Surrogate-model predictions

Formula; Theory; Remark; Interfacial work of separation [J m⁻²]
hexagonal Hf (10-10) on top of hexagonal CaAgP (10-10); ML-estimated r2SCAN+rVV10; this method failed a lab check: work of separation; 2.83
cubic TbHg (100) on top of tetragonal ZrO2 (100); ML-estimated r2SCAN+rVV10; this method failed a lab check: work of separation; 1.99